Compound	Symmetry	Theory	ε(0)
NaAgHgBr4	I-4	ML-r²SCAN+rVV10	7.6
monoclinic Na2CoCl2F2	C2/m, monoclinic	ML-r²SCAN+U and HSE06	6.6
orthorhombic barium zinc fluoride	Cmc21, orthorhombic	ML-r²SCAN	11.8
SiN2	Pbam	ML-r²SCAN and r²SCAN+rVV10	9.9
orthorhombic CaMgSnS4	Pnma, orthorhombic	ML-r²SCAN and r²SCAN+rVV10	9.4
rhombohedral Zn2Al2S5	R3m, rhombohedral	ML-r²SCAN and r²SCAN+rVV10	9.9
triclinic RaCo2(PO4)2	P-1, triclinic	ML-r²SCAN+U+rVV10 and HSE06	7.6
B2S3	P21/c	ML-r²SCAN and r²SCAN+rVV10	5.07
monoclinic H26C21SeCl2O2	Cm, monoclinic	ML-HSE	3.63
monoclinic NaGa(SO4)2	C2/m, monoclinic	ML-r²SCAN	7.2
triclinic Ge2Sc2O5	P-1, triclinic	ML-r²SCAN+U and HSE06	15.1
Zr2MoO7	C2/c	ML-r²SCAN	22.5
monoclinic Sc2O2(TeO4)	C2/c, monoclinic	ML-r²SCAN	17.0
triclinic Mg3CdZn4Si6As12S2	P1, triclinic	ML-r²SCANh	10.7
trigonal Ca3Bi2Mo5SO24	P3m1, trigonal	ML-r²SCAN and r²SCAN+rVV10	14.2
rhombohedral Bi6UO12	R-3, rhombohedral	ML-r²SCAN	30.4